# Surrogate-model predictions for real and hypothetical materials (not first-principles results)

ML-r2SCAN with HSE06's shift run on glassy Y2O3-HfO2-Bi2O3 (39 mol% Y2O3 and 8.1 mol% Bi2O3, balance HfO2) (remark: a learned potential made the glass; this method failed a lab check) finished: predicted Tauc gap = 4.3 eV
ML-r2SCAN with HSE06's shift run on glassy SiO2-Ta2O5-TiO2 (23.5 mol% Ta2O5 and 16 mol% TiO2, balance SiO2) (remark: a learned potential made the glass; this method failed a lab check) finished: predicted Tauc gap = 4.7 eV
ML-r2SCAN with HSE06's shift run on amorphous Ge31Se26La43 (remark: a learned potential made the glass; this method failed a lab check) finished: predicted Tauc gap = 2.0 eV
ML-r2SCAN with HSE06's shift run on glassy Si0.59Mg0.22Ti0.19OxNy (N/(N+O) = 0.35) (remark: a learned potential made the glass; this method failed a lab check) finished: predicted Tauc gap = 3.7 eV
ML-r2SCAN with HSE06's shift run on glassy ZnO-SiO2-HfO2 (28 mol% SiO2 and 19 mol% HfO2, balance ZnO) (remark: a learned potential made the glass; this method failed a lab check) finished: predicted Tauc gap = 4.2 eV
ML-r2SCAN with HSE06's shift run on amorphous Ga18S82 (remark: a learned potential made the glass; this method failed a lab check) finished: predicted Tauc gap = 2.0 eV
ML-r2SCAN with HSE06's shift run on amorphous Si43Ba24Al20Hf13 oxynitride with 44% N (remark: a learned potential made the glass; this method failed a lab check) finished: predicted Tauc gap = 4.1 eV
ML-r2SCAN with HSE06's shift run on glassy HfO2-Al2O3-ZrO2 (26.3 mol% ZrO2 and 14.3 mol% Al2O3, balance HfO2) (remark: a learned potential made the glass; this method failed a lab check) finished: predicted Tauc gap = 5.4 eV
ML-r2SCAN with HSE06's shift run on glassy SiO2-SnO2-Ta2O5 (39.5 mol% SnO2 and 13 mol% Ta2O5, balance SiO2) (remark: a learned potential made the glass; this method failed a lab check) finished: predicted Tauc gap = 4.3 eV
ML-r2SCAN with HSE06's shift run on amorphous Ge6Se59Sb35 (remark: a learned potential made the glass; this method failed a lab check) finished: predicted Tauc gap = 1.4 eV
ML-r2SCAN with HSE06's shift run on glassy Al0.94Sc0.06OxNy (N/(N+O) = 0.07) (remark: a learned potential made the glass; this method failed a lab check) finished: predicted Tauc gap = 5.4 eV
ML-r2SCAN with HSE06's shift run on amorphous Si85Fe15 oxynitride with 15% N (remark: a learned potential made the glass; this method failed a lab check) finished: predicted Tauc gap = 4.7 eV
ML-r2SCAN with HSE06's shift run on glassy Al2O3-In2O3-SnO2 (33.3 mol% Al2O3 and 29.3 mol% In2O3, balance SnO2) (remark: a learned potential made the glass; this method failed a lab check) finished: predicted Tauc gap = 2.9 eV
ML-r2SCAN with HSE06's shift run on glassy Al2O3/Ta2O5-doped SiO2 (15.4 mol% Al2O3 and 3 mol% Ta2O5) (remark: a learned potential made the glass; this method failed a lab check) finished: predicted Tauc gap = 6.0 eV
ML-r2SCAN with HSE06's shift run on glassy Si0.96Ta0.04OxNy (N/(N+O) = 0.28) (remark: a learned potential made the glass; this method failed a lab check) finished: predicted Tauc gap = 4.6 eV
ML-r2SCAN with HSE06's shift run on glassy Te43Ge36Sb21 (remark: a learned potential made the glass; this method failed a lab check) finished: predicted Tauc gap = 0.4 eV
ML-r2SCAN with HSE06's shift run on glassy Sn0.76Nb0.24OxNy (N/(N+O) = 0.58) (remark: a learned potential made the glass; this method failed a lab check) finished: predicted Tauc gap = 2.0 eV
ML-r2SCAN with HSE06's shift run on amorphous Si87Cu8Ba5 oxide (remark: a learned potential made the glass; this method failed a lab check) finished: predicted Tauc gap = 5.3 eV
ML-r2SCAN with HSE06's shift run on glassy Bi2O3-ZrO2 (46 mol% Bi2O3, balance ZrO2) (remark: a learned potential made the glass; this method failed a lab check) finished: predicted Tauc gap = 3.4 eV
ML-r2SCAN with HSE06's shift run on amorphous Sb22Ge23Si26Te29 (remark: a learned potential made the glass; this method failed a lab check) finished: predicted Tauc gap = 0.5 eV
ML-r2SCAN with HSE06's shift run on amorphous Al54Ag25La21 oxide (remark: a learned potential made the glass; this method failed a lab check) finished: predicted Tauc gap = 4.2 eV
ML-r2SCAN with HSE06's shift run on amorphous Al85Ti15 oxide (remark: a learned potential made the glass; this method failed a lab check) finished: predicted Tauc gap = 4.3 eV
ML-r2SCAN with HSE06's shift run on glassy TiO2-In2O3 (30.7 mol% In2O3, balance TiO2) (remark: a learned potential made the glass; this method failed a lab check) finished: predicted Tauc gap = 3.9 eV
ML-r2SCAN with HSE06's shift run on glassy La2O3-Al2O3-SrO (29.7 mol% Al2O3 and 19.8 mol% SrO, balance La2O3) (remark: a learned potential made the glass; this method failed a lab check) finished: predicted Tauc gap = 5.3 eV